All results below come from a machine-learned surrogate that estimates what the named method would give; none is a calculation or measurement. Some random noise has been added.

For Fe on Ge's site next to S on Si's site in zinc-blende SiGe (F-43m, an ordered alloy), the E_bind (neutral pair from neutral constituents, energy released on pairing) at the ML-predicted DFT-HSE06 level of theory is 2.23 eV.
The pairing energy for neutral pair from neutral constituents (positive = bound) obtained with ML-predicted DFT-HSE06 for a substitutional Ag dopant paired with a substitutional Cu dopant in diamond-cubic germanium is about 0.9 eV.
What does ML-predicted DFT-HSE06 give for the binding energy for neutral defects (> 0 is attractive) of the Ru-S pair (Ru_i–S_Si) in zinc-blende Si0.5Ge0.5 (ordered alloy phase)? about 1.0 eV.
The ML-predicted DFT-r2SCAN value of the dopant segregation energy (positive if the dopant prefers the semiconductor interior to every interface site) for the Sc₂Pt/Si(110) interface with the Zn_i defect (remark: an idealized interface) is about -1.6 eV.
The ML-predicted DFT-r2SCAN functional places the segregation energy per atom (most stable interface position minus a position inside the semiconductor) for the a-La₀.₉Ga₀.₁O₁.₅/SiGe(001) heterointerface hosting beryllium on the Si sublattice (remark: an idealized interface; a learned potential made the glass) at -0.54 eV.
At the ML-predicted DFT-HSE06 level, the interstitial detachment energy (cost of moving the added interstitial far from the cluster, all species neutral) for the S_i defect trapped by the vacancy-dopant cluster P4V in α-Ge is 1.49 eV.
System: the zirconium interstitial where Ta₂B meets Si(111) (remark: an idealized interface); functional: ML-predicted DFT-r2SCAN; segregation energy (negative when the best interface site is more stable than a site inside the semiconductor): -3.5 eV.
The ML-predicted DFT-HSE06 complex binding energy for neutral defects (positive if bound) for the complex formed by the Pt interstitial and a Ba dopant on a N site in sinoite (Si$_{2}$N$_{2}$O) is 5.9 eV.
In the case of the complex formed by In-site Ti and In-site Re in CuAu-I ordered GaInAs₂ (P4̄m2, no. 115, alloy in an ordered configuration), the E_bind (neutral defects, positive if bound) from ML-predicted DFT-HSE06 is 0.5 eV.
The ML-predicted DFT-r2SCAN data give the dopant segregation energy for the Zn_Si substitutional defect in the interfacial region of CoSi₂ (fluorite type)/Si(110) (remark: an idealized interface) as about -1.45 eV.
For beryllium on a host lattice site placed at the ZrSi₂-on-Ge(110) interface (remark: an idealized interface), the dopant segregation energy (best interface site relative to the semiconductor interior, negative if the interface is preferred) at the ML-predicted DFT-r2SCAN level of theory is -0.9 eV.
Method: ML-predicted DFT-r2SCAN; property: relaxed work of adhesion; structure: Ti-ended Ti₂SnC(0001) coated with Sb(0001), with fluorine at a dose of 5.8e14 cm^-2 at the boundary (remark: not checked against measurements); value: 0.8 J m-2.
Going by ML-predicted DFT-HSE06, the binding energy (energy released when two neutral defects form a neutral pair) for the Mg_W substitutional defect and one zirconium atom in place of a host W atom on neighbouring sites in 1L-WSe₂ should be about 1.22 eV.
Our ML-predicted DFT-HSE06 estimate of the binding energy (positive if they attract) (between neutral defects) for a pair made of an interstitial hydrogen atom and substitutional aluminum on the yttrium site in cubic yttria (Ia-3) is 1.5 eV.
This section concerns the Zr_W-C_S associate in 2H-tungsten disulfide (P6₃/mmc, No. 194), whose complex binding energy (energy released on pairing) for neutral defects in ML-predicted DFT-HSE06 is 0.4 eV.
Property: interface segregation energy (referenced to the dopant inside the semiconductor, negative if the best interface site attracts it); system: the Na_i defect at the LaSi₂ (ThSi2 type)/SiGe(110) interface (remark: an idealized interface); ML-predicted DFT-r2SCAN value: -1.7 eV.
